Approximate values from a learned model for real and hypothetical materials:

ML-RPBE run on BaMg2Pd (No. 63), (010) slab finished: adsorption energy of H by RPBE = -0.3 eV
an ML model of a dielectric-dependent hybrid+SOC run on PbHf0.75Sn0.25O3/PbGeO3 grown on KTaO3(001) (remark: this method failed a lab check) finished: hole barrier from the first layer into the second = -0.1 eV